Calculated results with some random noise added

| Formula | Space group | Case | Theory | Remark | Result |
|---|---|---|---|---|---|
| monoclinic HfO2 | P21/c | defect pair of an aluminum substitutional on hafnium and a scandium substitutional on hafnium | approximate HSE | - | E_bind (Fermi level at the conduction band minimum, energy cost of separating the pair) 0.12 eV |
| rutile GeO2 | P42/mnm | F on O's site next to a vacancy of Ge | approximate HSE | F_O–v_Ge(+1) can rearrange into a lower defect; the host may rearrange around F_O–v_Ge(+1); the host may rearrange around F_O–v_Ge(0); F_O–v_Ge can rearrange into a lower defect | (+1/0) charge transition level above the VBM 1.1 eV |
| corundum (Al2O3) | - | defect pair of a gallium substitutional on aluminum and a lanthanum substitutional on aluminum | approximate HSE | some electrons of Ga_Al(-2) may be the host's own | E_bind ((Ga_Al-La_Al)⁻² formed from Ga_Al⁻² + La_Al⁰, energy cost of separating the pair) 0.57 eV |
| α-quartz SiO2 | - | defect pair of a carbon substitutional on silicon and interstitial fluorine | approximate HSE | C_Si–F_i can rearrange into a lower defect; F_i can rearrange into a lower defect | E_bind ((C_Si-F_i)⁻² formed from C_Si⁰ + F_i⁻¹ + e⁻, energy cost of separating the pair) -0.16 eV |
| wurtzite AlN | P63mc | defect pair of a calcium substitutional on aluminum and a zirconium substitutional on aluminum | approximate HSE | - | E_bind ((Ca_Al-Zr_Al)⁰ formed from Ca_Al⁻¹ + Zr_Al⁺¹, energy cost of separating the pair) 0.62 eV |
| β-SiC | - | defect pair of an aluminum substitutional on silicon and a phosphorus substitutional on silicon | approximate HSE | - | E_bind (Fermi level at the conduction band minimum, energy cost of separating the pair) 0.51 eV |
| wurtzite GaN | P63mc | interstitial N next to interstitial N | approximate HSE | - | E_bind (neutral defects, energy cost of separating the pair) 1.74 eV |
| HfZrO4 | Pc | defect pair of a silicon substitutional on hafnium and a tantalum substitutional on hafnium, an ordered alloy | approximate HSE | - | E_bind (Fermi level at the host's own trapped hole's level, energy cost of separating the pair) 0.23 eV |